Estimated by a model fitted to DFT

{"compound": "wurtzite GaN", "system": "F at a site normally held by N as a nearest neighbour of the N monovacancy", "method": "ML-predicted HSE06", "remark": "shallow levels aren't counted", "position of the +1/0 level above the VBM [eV]": 2.98}
{"compound": "polar orthorhombic HfO2", "system": "Be at a site normally held by Hf next to interstitial C", "method": "ML-estimated HSE06", "binding energy associated with Be_Hf(0) + C_i(+4) → Be_Hf–C_i(+4) [eV]": 2.58}